Estimated by a model fitted to DFT

Q: What does ML-HSE06 hybrid DFT give for a pair made of a missing indium atom and a native oxygen interstitial in bixbyite diindium trioxide (space group Ia-3, cubic)?
A: The E_b (energy released on pairing) for (v_In-O_i)^{••} from v_In^{•} + O_i^{•} is 1.84 eV.

Q: What does estimated HSE06 hybrid DFT give for a pair made of a hydrogen interstitial defect and a potassium interstitial defect in alpha-quartz silicon(IV) oxide?
A: The E_b (energy released on pairing) for (H_i-K_i)′′ from H_i′ + K_i′ is -0.38 eV.

Q: What does ML-HSE06 hybrid DFT give for a pair made of a niobium-on-scandium substitution and a native scandium interstitial in cubic scandium sesquioxide?
A: The E_b (energy released on pairing) for neutral pair from neutral constituents is 1.65 eV.

Q: What does ML-HSE06 hybrid DFT give for a pair made of a barium-on-aluminum substitution and a fluorine-on-oxygen substitution in alpha-aluminum(III) oxide (space group R-3c, rhombohedral)?
A: The E_b (energy released on pairing) for (Ba_Al-F_O)′′ from Ba_Al′ + F_O′ is 1.29 eV.

Q: What does ML-predicted HSE06 hybrid DFT give for a pair made of a hydrogen interstitial defect and a nitrogen interstitial defect in hexagonal lanthanum sesquioxide?
A: The E_b (energy released on pairing) for (H_i-N_i)′′ from H_i′ + N_i′ is 0.17 eV.

Task: estimate the estimated HSE06 hybrid DFT result for a pair made of an indium-on-boron substitution and a sulfur-on-nitrogen substitution in boron nitride (space group F-43m, cubic).
Answer: E_b (energy released on pairing) for (In_B-S_N)^{•} from In_B^{×} + S_N^{•} -0.54 eV

Task: estimate the ML-predicted HSE06 hybrid DFT result for a pair made of a tantalum-on-aluminum substitution and a zirconium-on-aluminum substitution in wurtzite aluminium nitride (space group P63mc, hexagonal).
Answer: E_b (energy released on pairing) for (Ta_Al-Zr_Al)^{•••} from Ta_Al^{••} + Zr_Al^{•} -1 eV

Q: What does ML-predicted HSE06 hybrid DFT give for a pair made of an iron-on-hafnium substitution and a lanthanum-on-zirconium substitution in ordered Hf0.5Zr0.5O2 (space group Pc, monoclinic) (an ordered alloy)?
A: The E_b (energy released on pairing) for (Fe_Hf-La_Zr)′′′′′ from Fe_Hf′′′′ + La_Zr′ is -0.19 eV.

Task: estimate the estimated HSE06 hybrid DFT result for a pair made of a carbon-on-hafnium substitution and an iron-on-hafnium substitution in monoclinic hafnium(IV) oxide (space group P21/c, monoclinic).
Answer: E_b (energy released on pairing) for (C_Hf-Fe_Hf)′′′′ from C_Hf′′ + Fe_Hf′′ -0.11 eV

Task: estimate the surrogate HSE06 hybrid DFT result for a pair made of a missing carbon atom and a chromium interstitial defect in 3C-carborundum.
Answer: E_b (energy released on pairing) for (v_C-Cr_i)^{••} from v_C^{•} + Cr_i^{•} 2.18 eV

Task: estimate the surrogate HSE06 hybrid DFT result for a pair made of an aluminum-on-silicon substitution and a hafnium-on-silicon substitution in disilicon dinitride oxide (space group Cmc21, orthorhombic).
Answer: E_b (energy released on pairing) for (Al_Si-Hf_Si)′ from Al_Si′ + Hf_Si^{×} 0.05 eV

Q: What does estimated HSE06 hybrid DFT give for a pair made of an arsenic-on-germanium substitution and an iron-on-silicon substitution in zinc-blende Si0.5Ge0.5 (space group F-43m, cubic) (an ordered alloy)?
A: The E_b (energy released on pairing) for E_F at the VBM is 0.26 eV.

Q: What does ML-estimated HSE06 hybrid DFT give for a pair made of a niobium-on-tin substitution and a selenium-on-oxygen substitution in cassiterite (tin(IV) oxide)?
A: The E_b (energy released on pairing) for (Nb_Sn-Se_O)^{•••} from Nb_Sn^{•} + Se_O^{••} is -0.41 eV.

Task: estimate the ML-HSE06 hybrid DFT result for a pair made of a lanthanum-on-titanium substitution and a phosphorus-on-oxygen substitution in anatase titanium(IV) oxide (space group I41/amd, tetragonal).
Answer: E_b (energy released on pairing) for neutral pair from neutral constituents 2.04 eV

Task: estimate the estimated HSE06 hybrid DFT result for a pair made of an aluminum-on-indium substitution and phosphorus on the indium site in zinc-blende indium monophosphide (space group F-43m, cubic).
Answer: E_b (energy released on pairing) for (Al_In-P_In)^{•} from Al_In^{×} + P_In^{•} 0.04 eV

Task: estimate the ML-estimated HSE06 hybrid DFT result for a pair made of a cadmium-on-silicon substitution and a phosphorus-on-silicon substitution in zircon-type hafnium(IV) silicate.
Answer: E_b (energy released on pairing) for (Cd_Si-P_Si)′′′ from Cd_Si′′ + P_Si′ -0.19 eV

Task: estimate the ML-estimated HSE06 hybrid DFT result for Ca on Si's site next to Ge on Si's site in beta-Si3N4 (space group P63/m).
Answer: E_b (energy released on pairing) for (Ca_Si-Ge_Si)^{•} from Ca_Si^{•} + Ge_Si^{×} 0.21 eV

Task: estimate the surrogate HSE06 hybrid DFT result for a pair made of a fluorine-on-tellurium substitution and a hydrogen interstitial defect in sphalerite-type cadmium(II) telluride.
Answer: E_b (energy released on pairing) for E_F at the VBM 0.44 eV

Task: estimate the estimated HSE06 hybrid DFT result for a pair made of a hydrogen interstitial defect and a lithium interstitial defect in monoclinic zirconium(IV) oxide (space group P21/c, monoclinic).
Answer: E_b (energy released on pairing) for (H_i-Li_i)^{×} from H_i′ + Li_i^{•} 0.53 eV

Task: estimate the ML-HSE06 hybrid DFT result for Sn on Ga's site next to Te on N's site in wurtzite GaN (space group P63mc).
Answer: E_b (energy released on pairing) for neutral pair from neutral constituents -0.72 eV

Q: What does ML-HSE06 hybrid DFT give for F on S's site next to Li on Mo's site in 2H-MoS2 (space group P63/mmc)?
A: The E_b (energy released on pairing) for (F_S-Li_Mo)′′ from F_S^{×} + Li_Mo′′ is 2.23 eV.

Task: estimate the ML-estimated HSE06 hybrid DFT result for Ag on Si's site next to interstitial Si in diamond cubic Si (space group Fd-3m).
Answer: E_b (energy released on pairing) for E_F at the CBM 2.77 eV

Q: What does ML-HSE06 hybrid DFT give for a pair made of a tin-on-gallium substitution and a missing gallium atom in zinc-blende gallium(III) antimonide?
A: The E_b (energy released on pairing) for (Sn_Ga-v_Ga)′ from Sn_Ga^{•} + v_Ga′′ is 0.55 eV.

Q: What does estimated HSE06 hybrid DFT give for In on Si's site next to Nb on Si's site in ZrSiO4 (space group I41/amd)?
A: The E_b (energy released on pairing) for (In_Si-Nb_Si)^{•} from In_Si^{×} + Nb_Si^{•} is 0.15 eV.